Approximate values from a learned model for possibly hypothetical materials (not calculations):

Na4Ga3Ge3O12Cl [P-43n], at 300 K
functional: ML-r²SCAN
lattice contribution to thermal conductivity in the isotopically pure limit: 4.1 W m-1 K-1

Zr₆RuN [Cccm, No. 66]
functional: ML-r²SCAN
formation energy: -0.65 eV per atom

face-centered cubic Ag(100) deposited on tetragonal LaCuOS(102)
functional: ML-r²SCAN+rVV10
remark: this method failed a lab check
work of separation W_sep: 1.06 J m-2

TbNb₆Sn₆ [P6/mmm, No. 191]
functional: ML-r²SCAN
remark: 4f levels left out
predicted energy band gap: 0.00 eV